# Properties predicted by machine learning for possibly hypothetical materials

ML-r2SCAN+rVV10 run on rubidium neptunium scandium selenide (Rb2NpScSe4) [P2/m] finished: m_e* = 0.58 m_e
ML-r2SCAN+rVV10 run on barium manganese arsenide (Ba2MnAs2) [Ibam] finished: m_e* = 0.53 m_e
ML-r2SCAN run on Na5GaS4 [P21/m] finished: m_e* = 0.33 m_e
ML-r2SCAN run on lanthanum aluminum hydride (LaAlH6) [R-3m] finished: m_e* = 0.47 m_e
ML-r2SCAN+rVV10 run on magnesium plutonium bromide (MgPuBr6) [I-4m2] finished: m_e* = 13.1 m_e
ML-r2SCAN run on Li3Ag3Se2F2 [Pm-3m] finished: m_e* = 0.246 m_e
ML-r2SCAN run on BaCaLaBiO6 [P-4n2] finished: m_e* = 0.70 m_e
ML-r2SCAN+rVV10 run on (H3O)HSO4 (sulfuric acid monohydrate) [P2_1/c] finished: m_e* = 0.55 m_e
ML-HSE06 with spin-orbit coupling where it matters run on KNaBi2Te4 [P63/mmc], carriers: electrons finished: m_e* = 0.208 m_e
ML-r2SCAN, without spin-orbit coupling, over all directions run on scandium indium nitride (Sc3InN4) [Pmmm] finished: m_e* = 0.40 m_e
ML-r2SCAN+rVV10 run on barium plutonium bismuth sulfide (BaPuBi2S6) [Pnma] finished: m_e* = 11.6 m_e
ML-r2SCAN run on Li3BSb2 [P2_1/c] finished: m_e* = 0.62 m_e
ML-r2SCAN+rVV10 run on Al3InSb2As2 [I-42d] finished: m_e* = 0.193 m_e
ML-r2SCAN+U run on yttrium zinc magnesium oxide (Y2ZnMgO6) [P2_1/c] finished: m_e* = 3.4 m_e
ML-r2SCAN run on silver platinum oxide (Ag2PtO3) [Cm] finished: m_e* = 0.77 m_e
ML-r2SCAN+rVV10 run on Ac15Mg6Al3Si6P6N40 [P-1] finished: m_e* = 0.88 m_e
ML-r2SCAN+rVV10 run on KSi3P3 [Pbam] finished: m_e* = 0.58 m_e
ML-r2SCAN run on lithium calcium hafnium sulfide (Li2CaHfS4) [I-4m2] finished: m_e* = 0.37 m_e
ML-r2SCAN run on CeH2Po [Pmmn] finished: m_e* = 7.7 m_e
ML-r2SCAN+U+rVV10 run on NiWO4 (nickel tungstate) [P2/m] finished: m_e* = 2.31 m_e
ML-r2SCAN+rVV10 run on C13H17BrO5S [P2_1] finished: m_e* = 6.9 m_e
ML-r2SCAN run on sodium zinc gallium oxide (NaZnGaO3) [C222] finished: m_e* = 0.33 m_e
ML-r2SCAN run on sodium lanthanum yttrium fluoride (Na2LaYF8) [I-4m2] finished: m_e* = 23.0 m_e
ML-r2SCAN run on Th3N4 (thorium(IV) nitride) [C2/m] finished: m_e* = 0.83 m_e